Surrogate-model predictions

crystal & space group & system & functional & result \\
\hline
ZrSiO4 & I41/amd & Cl(O) diffusing via V(O) [+3], zircon-type & estimated HSE06 & kinetic barrier to long-range diffusion 2.75 eV \\
TiO2 & P42/mnm & diffusing Co interstitials carrying total charge +2, rutile & ML-predicted HSE06 & diffusion barrier 0.7 eV \\
monoclinic ZrO2 & - & Cl substituting for O next to Hf substituting for Zr & ML-HSE06 & fixed-charge binding energy for Cl_O(0) + Hf_Zr(0) → Cl_O–Hf_Zr(0) 0.09 eV \\
Al2O3 & R-3c & C_i(+2), corundum & estimated r2SCAN & hopping barrier for long-range diffusion 2.98 eV \\